ML estimates.

[ML-DFT-PBEsol] AlZnInCo (P3m1): bulk resistivity at room temperature = 16.4 μΩ cm
[ML-DFT-r2SCAN] Y5In2 (Ibam): bulk resistivity at room temperature = 120 μΩ cm
[ML-DFT-r2SCAN] WPd7 (P-6m2): bulk resistivity at room temperature = 28.3 μΩ cm
[ML-DFT-r2SCAN] La8ZrBC5N5 (I4mm): bulk resistivity at room temperature = 72 μΩ cm
[ML-DFT-r2SCAN] HoAuSi (Pnma): bulk resistivity at room temperature = 56 μΩ cm
[ML-DFT-PBEsol] SrAg3Se3 (P-31m): bulk resistivity at room temperature = 95 μΩ cm
[ML-DFT-r2SCAN] Tm3Ni6Al2 (Im-3m): bulk resistivity at room temperature = 59 μΩ cm
[ML-DFT-PBEsol] LiPd2Si (Pmm2): bulk resistivity at room temperature = 12.5 μΩ cm
[ML-PBEsol + spin-orbit coupling] Y6ScAl2 (P-6): bulk resistivity at room temperature = 164 μΩ cm
[ML-DFT-r2SCAN] Ni5AgZn6 (Cmmm): bulk resistivity at room temperature = 4.8 μΩ cm
[ML-DFT-r2SCAN] Mg5Ag4Ga4 (I4/m): bulk resistivity at room temperature = 14.4 μΩ cm
[ML-DFT-r2SCAN] Sc5Ta2N8 (Immm): bulk resistivity at room temperature = 37.4 μΩ cm
[ML-PBEsol + spin-orbit coupling] Ba3Au8 (C2/m): bulk resistivity at room temperature = 33.5 μΩ cm
[ML-DFT-PBEsol] MnIr3 (P4/mmm): bulk resistivity at room temperature = 13.8 μΩ cm
[ML-DFT-r2SCAN] La2MgAl2B4 (P1): bulk resistivity at room temperature = 43.7 μΩ cm
[ML-DFT-r2SCAN] LaCu4Si2 (P42/mnm): bulk resistivity at room temperature = 24.5 μΩ cm
[ML-DFT-PBEsol] Si3C (P-4m2): bulk resistivity at room temperature = 37.2 μΩ cm
[ML-DFT-r2SCAN] Ag6Au3In (P21/m): bulk resistivity at room temperature = 6.6 μΩ cm
[ML-DFT-r2SCAN] Mg4CrTc15N20 (Pma2): bulk resistivity at room temperature = 42.8 μΩ cm
[ML-DFT-r2SCAN] Hf3NH2 (R-3m): bulk resistivity at room temperature = 30.9 μΩ cm
[ML-PBEsol + spin-orbit coupling] AcBe2In2Ir6 (P4/nmm): bulk resistivity at room temperature = 23.5 μΩ cm
[ML-DFT-r2SCAN] Ni3Zn2Si2 (R3m): bulk resistivity at room temperature = 10.1 μΩ cm
[ML-DFT-r2SCAN] CaPt4In4 (P63/mmc): bulk resistivity at room temperature = 11.8 μΩ cm
[ML-DFT-r2SCAN] Zr2Si3 (Fdd2): bulk resistivity at room temperature = 36.8 μΩ cm